Machine-learning estimates, not calculations

silicon, sulfur in place of one silicon atom next to a manganese interstitial by ML-HSE06 -> binding energy at E_F = the valence band's top -0.17 eV